Estimates for ideal, clean interfaces

[ML-estimated r2SCAN+rVV10] ZrH₂(112) [I4/mmm] deposited on Cu₃TaTe₄(110) [P-43m] (remark: this method failed a lab check: work of separation): separation work = 1.17 J/m²
[ML-estimated r2SCAN+rVV10] LaSe(100) [Fm-3m] deposited on BeO(10-10) [P6₃mc] (remark: this method failed a lab check: work of separation): separation work = 1.23 J/m²
[ML-estimated r2SCAN+rVV10] SrBi₂O₄(100) [C2/m] deposited on Cs₂TeCl₆(110) [Fm-3m]: separation work = 0.18 J/m²
[ML-estimated r2SCAN+rVV10] Cs₂SnCl₆(100) [Fm-3m] deposited on GeAsSe(001) [Pnna]: separation work = 0.17 J/m²